Properties predicted by machine learning for known or invented materials (not simulated directly).

Ge<sub>0.23</sub>Si<sub>0.4</sub>Te<sub>0.37</sub> glass by ML-r²SCAN+rVV10 (remark: a learned potential made the glass) → elastic modulus 43 GPa
Ti<sub>6</sub>Ga in No. 148, (14-50) face by ML-BEEF-vdW, on RPBE's structures → BEEF-vdW adsorption energy of CO -3.3 eV
silicon(IV) oxide in No. 154, substitutional P on the Si site by ML-r²SCAN with HSE06 band edges (remark: further charges may be stable) → trap level E<sub>t</sub> − E<sub>v</sub> (+1/0) 6.0 eV
CuHg2AlSe4 in I-4, interstitial H by an ML model of the study of a defect (r²SCAN, against HSE06's band edges) (remark: further charges may be stable) → defect formation energy at mid-gap under the most favorable growth conditions 1.1 eV